Estimates, from a fitted model

# ML-estimated highest phonon frequency [cm-1]; ML-estimated coefficient of thermal conductivity [W/(m K)]
NaCNSi = 1522, 8
Li2Co3GaO8 (space group Fd-3m) = 668, 3.6
CdCs$_{2}$GeSe$_{4}$ (space group Pmn2$_{1}$, orthorhombic) = 292, 0.55
NaAsS$_{2}$F$_{18}$ = 1120, 0.9
DySmO$_{3}$ (dysprosium samarium oxide) = 612, 2.1
Sn5YF13 = 525, 0.9
MnTe$_{5}$Zn$_{4}$ = 210, 3.9
CaIr$_{0.59}$Pt$_{0.41}$O$_{3}$ (calcium iridium platinum oxide) = 680, 4.1
Ba$_{3}$ZrTi$_{2}$O$_{9}$ (barium zirconium titanium oxide) = 690, 3.5
ZnPb$_{2}$TeO$_{6}$ = 727, 1.6
As$_{4}$Pd$_{3}$Se$_{16}$ (space group C2/m, monoclinic) = 297, 2.7
Cu$_{0.2}$Zn$_{1.8}$P$_{2}$O$_{7}$ = 1226, 3.5
CuBi(PS3)2 = 543, 1.2
Al1.9Zn0.1Ti5C3 = 659, 31
Al$_{0.84}$Cr$_{0.16}$CuO$_{2}$ (aluminum chromium copper oxide) = 797, 4.7
Bi$_{8.97}$Nb$_{0.03}$S$_{6}$O$_{7.5}$ = 490, 1.2
TaOF$_{3}$ = 942, 2.7
Ga$_{2}$GeO$_{5}$ = 957, 6.3
BRe$_{2}$ = 516, 31
Rb$_{2}$Si$_{3}$ (rubidium silicide) (space group Fmmm, orthorhombic) = 528, 1.6
BF0.04I2.96 = 738, 1.4
La$_{2}$Li$_{0.39}$Cu$_{0.61}$O$_{4}$ (lanthanum lithium copper oxide) = 662, 2.4
Ga$_{4}$SnSe$_{8}$ (gallium tin selenide) = 293, 1.2
ClAg(CN)2 = 2040, 1.1
Sc$_{2}$Li$_{0.4}$Mn$_{0.6}$O$_{4}$ (scandium lithium manganese oxide) (space group I4/mmm, tetragonal) = 715, 4.6
Ni$_{2}$InPO$_{6}$ = 1018, 4.7
IrI2 = 194, 3.4
AlVSO$_{7}$ = 1291, 3.6
Sr3GeI2 = 156, 0.9
Fe$_{3}$Co$_{2}$Bi$_{3}$F$_{24}$ (iron cobalt bismuth fluoride) = 616, 1.4
Ca$_{3}$W$_{2}$N$_{6}$ (calcium tungsten nitride) = 960, 6.4
PbMo0.7W0.3O4 (space group I41/a) = 929, 1.4